Estimates for ideal, clean interfaces

Bi(0001) coating on TiB(210) (FeB type); estimated r²SCAN+rVV10 (remark: this method has passed no lab check, and failed one on pairs that react); work of separation: 1.3 J/m²
BaNbO3(100) (Pm-3m) on top of ZrRu(110) (Pm-3m); estimated r²SCAN+rVV10; work of separation: 2.3 J/m²
In6WO12(11-20) (R-3) on top of LiO(0001) (P63/mmc); estimated r²SCAN+rVV10; work of separation: 1.4 J/m²
Li(100) (Im-3m) on top of Ti(10-10) (P63/mmc); estimated r²SCAN+rVV10; work of separation: 1.9 J/m²
Pmmn Cu3Al(100) on P-31c Ti6O(10-10); estimated r²SCAN+rVV10; work of separation: 3.5 J/m²
Pt3Ge2(100) (Pnma) on top of AlF3(11-20) (R-3c); estimated r²SCAN+rVV10 (remark: this method failed a lab check: work of separation); work of separation: 0.4 J/m²
Fm-3m Rh(111) on Pm-3m CuAu3(100); estimated r²SCAN+rVV10; work of separation: 3.6 J/m²
Im-3m Mo(110) on Fd-3m LaRh2(111); estimated r²SCAN+rVV10; work of separation: 3.2 J/m²
YN(100) (Fm-3m) on top of LiZnN(100) (F-43m); estimated r²SCAN+rVV10; work of separation: 2.1 J/m²
IrO2(110) (P42/mnm) on top of GaSb(100) (F-43m); estimated r²SCAN+rVV10 (remark: this method failed a lab check: work of separation); work of separation: 2 J/m²
Y(0001) on TaC(110) (rock salt structure); estimated r²SCAN+rVV10 (remark: this method has passed no lab check, and failed one on pairs that react); work of separation: 4.7 J/m²
ZrAl3(001) (I4/mmm) on top of NbN(10-10) (P-6m2); estimated r²SCAN+rVV10; work of separation: 3.5 J/m²
RbLuSe2(0001) (R-3m) on top of CaCd2Sb2(01-11) (P-3m1); estimated r²SCAN+rVV10; work of separation: 0.2 J/m²
Cu(100) (Fm-3m) on top of RbAlF4(100) (P4/mbm); estimated r²SCAN+rVV10 (remark: this method failed a lab check: work of separation); work of separation: 0.4 J/m²
Pm-3m Sc3InN(110) on I4/mcm TlInSe2(110); estimated r²SCAN+rVV10 (remark: this method failed a lab check: work of separation); work of separation: 2.1 J/m²
InTe(111) (Fm-3m) on top of Mg(0001) (P63/mmc); estimated r²SCAN+rVV10; work of separation: 0.9 J/m²
Sr3SiO(010) (Pnma) on top of BiF3(010) (Pnma); estimated r²SCAN+rVV10; work of separation: 1.7 J/m²
Sc2O2S(0001) (P63/mmc) on top of NaRhO2(0001) (R-3m); estimated r²SCAN+rVV10; work of separation: 0.7 J/m²
P4/mmm TiAl(001) on P63/mmc BaAgP(10-10); estimated r²SCAN+rVV10 (remark: this method failed a lab check: work of separation); work of separation: 2.2 J/m²
Pmmn Cu3Sn(100) on R-3 ZnPtF6(01-12); estimated r²SCAN+rVV10 (remark: this method failed a lab check: work of separation); work of separation: 1 J/m²
Sc(0001) on Ga2O3(0001) (corundum structure); estimated r²SCAN+rVV10 (remark: this method failed a lab check: a work of adhesion's change between two substrates); work of separation: 3.1 J/m²
VRh3(110) (Pm-3m) on top of ZrB2(10-11) (P6/mmm); estimated r²SCAN+rVV10; work of separation: 4.5 J/m²
TaNi3(010) (Pmmn) on top of RuAl(111) (Pm-3m); estimated r²SCAN+rVV10; work of separation: 5.8 J/m²
Ni(111) coating on Ta3N5(011) (pseudobrookite type); estimated r²SCAN+rVV10 (remark: this method failed its lab check); work of separation: 2 J/m²